Machine-learning estimates, not calculations

* Pnma Ir2Si(001) on Pm-3m SrTl(100): estimated r2SCAN+rVV10 work of separation 2.8 J/m²
* tetragonal Hf2Ge(101) covered by cubic Nb3Sn(100): estimated r2SCAN+rVV10 work of separation 3.7 J/m²
* orthorhombic NbB(111) covered by hexagonal PdTe(0001): estimated r2SCAN+rVV10 work of separation 3.4 J/m²
* hexagonal SrAg5(10-10) covered by rutile-type RuO2(101): estimated r2SCAN+rVV10 work of separation 2.3 J/m²
* P42/mnm GeO2(101) on P-3c1 Mg4Nb2O9(0001): estimated r2SCAN+rVV10 work of separation 1 J/m²
* P-6m2 MoC(10-10) on F-43m InAs(110): estimated r2SCAN+rVV10 (remark: this method failed a lab check: work of separation) work of separation 1.6 J/m²
* rhombohedral RbHoSe2(0001) covered by tetragonal CuAl2(110): estimated r2SCAN+rVV10 (remark: this method failed a lab check: work of separation) work of separation 0.3 J/m²
* orthorhombic BaCl2(001) covered by ε-Ni3N(11-21): estimated r2SCAN+rVV10 (remark: this method failed a lab check: work of separation) work of separation 0.7 J/m²
* face-centered cubic Au(111) covered by orthorhombic Pd3B(001): estimated r2SCAN+rVV10 work of separation 2.5 J/m²
* orthorhombic Na2PtO2(011) covered by cubic ScS(100): estimated r2SCAN+rVV10 (remark: this method failed a lab check: work of separation) work of separation 0.5 J/m²
* tetragonal Hf3Te2(001) covered by hexagonal LaGa2(10-12): estimated r2SCAN+rVV10 work of separation 0.9 J/m²
* C2/m Nb2Se(100) on Pm-3m Ca3PN(100): estimated r2SCAN+rVV10 (remark: this method failed a lab check: work of separation) work of separation 1.6 J/m²
* trigonal MgBe2N2(0001) covered by D019 Ti3Al(0001): estimated r2SCAN+rVV10 (remark: this method failed a lab check: work of separation) work of separation 2.4 J/m²
* trirutile ZnSb2O6(100) covered by rhombohedral Ni3Se2(10-11): estimated r2SCAN+rVV10 (remark: this method failed a lab check: work of separation) work of separation 0.7 J/m²
* SiO2(100) (P41212) covered by cubic Li2S(110): estimated r2SCAN+rVV10 work of separation 2.1 J/m²
* P6/mmm ThNi2(10-10) on Pbam Ru5Si3(110): estimated r2SCAN+rVV10 work of separation 4.9 J/m²
* P4/mmm FeNi(001) on Pnma PtSi(101): estimated r2SCAN+rVV10 work of separation 3.6 J/m²
* hexagonal Nb3Se4(10-10) covered by tetragonal Nb5Si3(110): estimated r2SCAN+rVV10 work of separation 1.9 J/m²
* cubic TiN(100) covered by hexagonal PtSb(10-11): estimated r2SCAN+rVV10 work of separation 1.9 J/m²
* monoclinic Ta6S(001) covered by hexagonal Pd2Ge(11-21): estimated r2SCAN+rVV10 work of separation 4.3 J/m²
* Cmcm Zr3AlN(021) on R-3m As(0001): estimated r2SCAN+rVV10 work of separation 2.3 J/m²
* cubic ZrC(100) covered by α-Tl(10-11): estimated r2SCAN+rVV10 work of separation 1.2 J/m²
* P6322 Ni3N(0001) on P-3m1 PtTe2(0001): estimated r2SCAN+rVV10 work of separation 2.1 J/m²
* monoclinic Cu2SnS3(010) covered by TiAl3-type NbGa3(001): estimated r2SCAN+rVV10 (remark: this method failed a lab check: work of separation) work of separation 1.5 J/m²